SrPbMgMoO6 (space group I-4), (101) surface, from the bulk band edges by ML-r²SCAN => IP 5.19 eV
AlP0.125Sb0.875/AlSb on AlSb(110) by ML-HSE06+SOC (remark: this method failed a lab check) => conduction band offset of AlSb with respect to AlP0.125Sb0.875 0.14 eV
amorphous Sb44Ge5Si5S39Se7 by ML-HSE06 (remark: a learned potential made the glass) => estimated band gap (tail states excluded) 1.83 eV
amorphous As71Te29 by ML-r2SCAN with HSE06's shift (remark: a learned potential made the glass; this method failed a lab check) => estimated Tauc gap 0.68 eV
La2NiB10 (space group Pbam) by ML-r²SCAN => formation energy from the elements -0.61 eV atom⁻¹
Zn0.5625Cd0.4375Se/AlAs0.75Sb0.25 on InP(001) by ML-HSE06+SOC (remark: this method failed a lab check) => valence band offset of Zn0.5625Cd0.4375Se with respect to AlAs0.75Sb0.25 -0.81 eV
Cu3K2RbAs2 (space group #166), at 300 K by ML-r²SCAN => kL (no isotope scattering) 1.01 W/mK
Pt2ZrSe4 (space group P-3m1) by ML-r²SCAN => bulk resistivity at room temperature 75 μΩ cm
junction between Ga0.9375Al0.0625Sb and Al0.6875In0.3125As, strained to InP (001) by ML-HSE06+SOC (remark: this method failed a lab check) => conduction band offset of In0.3125Al0.6875As with respect to Al0.0625Ga0.9375Sb -0.12 eV
C15H15BiO5 (space group P-1) by ML-r2SCAN+rVV10 => electron effective mass 4.8 m_e
tetragonal Ba2Nb5O9(001)/cubic GeTe(100) stack by ML-r2SCAN+rVV10 with HSE06 band edges (remark: this method failed a lab check) => electron injection barrier -0.09 eV
ZrY4O8 (space group #62), V(O) by ML-r2SCAN with HSE06 band edges (remark: further charges may be stable) => (+1/0) CTL above the VBM 4.05 eV
TaRuSb (space group F-43m), Sn on Sb's site by ML-r2SCAN with HSE06 band edges (remark: further charges may be stable) => (0/-1) CTL above the VBM 0.00 eV
NbH2 on Ge(110) by ML-r²SCAN => interface energy per unit area 1.07 J m-2
Mg3Al2VP6O24 (space group #146) by ML-HSE06 => estimated band gap 2.19 eV
Fe2HfSbClO11 (space group #4) by ML-r2SCAN+U => estimated band gap 2.20 eV